Estimated by a model fitted to DFT

According to ML-estimated r²SCAN+rVV10, a Nb5Se4(110) (I4/m)/Mg3Sb2(10-11) (P-3m1) junction (remark: this method failed a lab check: work of separation) has a work of separation of 0.56 J m-2.